Learned estimates of DFT results for real and hypothetical materials (not calculations).

## 43.6ZnO-27.7WO3-22.3GeO2-6.4Ga2O3 glass (mol%)
ML-r2SCAN with HSE06's shift results
remark: a learned potential made the glass; this method failed a lab check
predicted Tauc gap: 4.18 eV

## rubidium indium sulfide (RbInS2) (Immm)
ML-HSE06 results
electronic permittivity: 4.26

## Y50Si10As40 glass
ML-r2SCAN+rVV10 results
remark: a learned potential made the glass
formation energy: -1.20 eV/atom

## LaBa3LiTeO8 (Cmcm)
ML-r2SCAN+rVV10 results
mean electron mass: 0.77 m_e

## intermetallic V7Rh (I4/mmm)
ML-r2SCAN results
plasma frequency: 5.20 eV

## U3Sb4 (I-43d)
ML-r2SCAN+rVV10 results
predicted band gap: 0.00 eV

## amorphous Fe60B25Al12Ta3
ML-r2SCAN results
remark: a learned potential made the glass
formation energy: -0.04 eV/atom

## Pt2Si(112) covered by Ru(0001)
ML-r2SCAN+rVV10 results
remark: this method failed a lab check
work of separation: 4.04 J/m²

## 1L GaTe on a TaN(100) electrode
ML-r2SCAN+rVV10 results
unrelaxed work of separation: 1.34 J/m²

## intermetallic RaPtBi (P-6m2)
ML-r2SCAN results
bulk modulus: 52 GPa

## (01-18)-oriented Ni3P6IrAu4 surface (R3m)
ML-r2SCAN results
work function: 5.19 eV

## (130)-oriented BaBScS3 surface (Cmcm), from the bulk band edges
ML-r2SCAN results
ionization energy: 3.76 eV

## monolayer Bi2Te3 on NbSe2
ML-r2SCAN+rVV10 with HSE06 band edges results
remark: this method failed a lab check
electron barrier: 0.37 eV

## InP3 on 4H-SiC(0001)
ML-r2SCAN results
interface energy: 1.66 J/m²

## non-crystalline Fe80Hf8Ni12
ML-r2SCAN results
remark: a learned potential made the glass
formation energy: 0.06 eV/atom

## (11-22)-oriented Rb4As6Te3S2 surface (P31m)
an ML model of the study of adsorption in HSE06+D4 (starting from r2SCAN's structures) results
adsorption energy of H2O by HSE06+D4: -0.65 eV

## Cu3Ga3Al (P-3m1), (01-11) surface
ML-RPBE results
adsorption energy of H by RPBE: 0.14 eV

## In2BeMg3As2Se10 (P2_1/c)
ML-HSE06 results
predicted band gap: 2.10 eV

## Al0.67Si0.27Hf0.06O0.666N0.666 glass
ML-r2SCAN+rVV10 results
remark: a learned potential made the glass
density: 3.60 g/cm³

## Ge35As32Te26Se7 glass
an ML model of a learned potential results
density: 5.03 g/cm³

## 1L ZrNCl on an IrO2(110) electrode
ML-r2SCAN+rVV10 results
unrelaxed work of separation: 0.33 J/m²

## AuHg4Ga2ScS8 (I-4)
ML-HSE06 with spin-orbit coupling where it matters, over all directions results
mean electron mass: 0.176 m_e

## Si86N14 glass (mass density 2.413 g cm⁻³)
ML-r2SCAN+rVV10 results
remark: a learned potential made the glass
formation energy: 0.02 eV/atom

## lithium gallium germanide (LiGaGe) (F-43m)
ML-r2SCAN results
electronic permittivity: 19.7

## yttrium lanthanum oxide (YLa3O6) (Pnna), I at the O position
ML-HSE06 results
remark: further charges may be stable
transition level above valence band (+1/0): 4.47 eV

## copper germanide (Cu5Ge) (C2/m), (011) facet
ML-RPBE results
work function: 4.35 eV

## KF(100) [Fm-3m]/InGaO3(11-20) [P6_3/mmc] heterostructure
ML-r2SCAN+rVV10 with HSE06 band edges results
valence offset (film less substrate): -2.83 eV

## potassium silver thorium fluoride (KAgThF6) (P-31c)
ML-r2SCAN+rVV10 results
energy of formation: -3.38 eV/atom

## ZnCd2Mg28CaO32 (I4/mmm)
ML-HSE06 results
predicted band gap: 4.78 eV

## GaAs/Al0.5Ga0.5As0.75P0.25 heterostructure, coherently strained to (001)-oriented AlAs0.875Sb0.125
ML-HSE06+SOC results
remark: this method failed a lab check
hole barrier from the first layer into the second: 0.35 eV

## 1L InSe on a Zn(0001) electrode
ML-r2SCAN+rVV10 with HSE06 band edges results
remark: this method failed a lab check
electron barrier: 0.21 eV

## K2SnCl6(100) [Fm-3m]/Sc2O3(110) [Ia-3] heterostructure
ML-r2SCAN+rVV10 with HSE06 band edges results
valence offset (film less substrate): -1.14 eV